Crystal	Space group	Theory	Interband ε2 (1.25 eV)
orthorhombic CaYAl₄ZnAg₁₁	Pnma	ML-r2SCAN	27.6
orthorhombic intermetallic TiNb₆V	Cmmm	ML-r2SCAN	28.4
orthorhombic yttrium iridium arsenide YIrAs₂	Amm2	ML-r2SCAN	20.1
tetragonal In₂As₅Au₈S₁₅	I4₁/a	ML-r2SCAN	2.96
hexagonal intermetallic YMgFe₂	P6̄m2	ML-r2SCAN	26.6
hexagonal intermetallic Mg₂PdIn	P6₃/mmc	ML-r2SCAN	12.0
tetragonal intermetallic Mg₉PdGa₂	P4/mmm	ML-r2SCAN	46.3
tetragonal intermetallic YScGa₆	P4/mmm	ML-r2SCAN	28.5
hexagonal intermetallic Ag₅Rh₂Mn₄	P6/mmm	ML-r2SCAN	30.7
tetragonal lanthanum palladium antimonide LaPd₅Sb	P4/mmm	ML-r2SCAN+rVV10	27.2
tetragonal intermetallic LaIr₄Sn₆	I4̄2m	ML-r2SCAN	8.8
monoclinic calcium yttrium selenide Ca₂Y₃Se₆	C2/m	ML-r2SCAN+rVV10	0.091
orthorhombic intermetallic La₂FeNi₉	Immm	ML-r2SCAN	40.7
tetragonal intermetallic Mg₅Pd₄K	P4/mmm	ML-r2SCAN	15.4
tetragonal yttrium rhodium zinc germanide YRhZnGe₂	I4̄m2	ML-r2SCAN	23.7
orthorhombic intermetallic BaSrHfIn	Amm2	ML-r2SCAN	21.3
InRh4Mg3	P4/mmm	ML-r2SCAN	12.4
orthorhombic La₄Mg₈AgGe₃SbPd₃	Cmcm	ML-r2SCAN	23.2
trigonal Ca₃Y₃Mg₂Ni₈Pd₈	P3̄1m	ML-r2SCAN	29.1
cubic intermetallic Ti₂MoPt	Fm3̄m	ML-r2SCAN	39.5
tetragonal intermetallic ScZrRhNi	P4mm	ML-r2SCAN	18.3
trigonal HgGe₂Bi₂	P3̄m1	ML-r2SCAN+rVV10	38.1
tetragonal Ti₁₂Zn₅In₆Ga₁₈Ag₄	P4̄m2	ML-r2SCAN	30.8
monoclinic lanthanum zinc oxide La₄Zn₂O	Pm	ML-r2SCAN+rVV10	34.4